Rough figures, taken from calculations and perturbed at random

| formula | space group | system | theory | remark | result |
|---|---|---|---|---|---|
| bixbyite Sc2O3 | - | migration of the Al_Sc–V_Sc pair, -3 charge state | approximate DFT (r2SCAN) | - | three-dimensional migration energy 1.93 eV |
| tetragonal SrTiO3 | I4/mcm | Nb on Ti's site next to Sc on Ti's site | approximate hybrid DFT (HSE06) | sensitive to the host's soft mode; the perfect host can distort, which the reference lacks | pair binding energy (energy cost of separating the pair) for neutral defects 3.69 eV |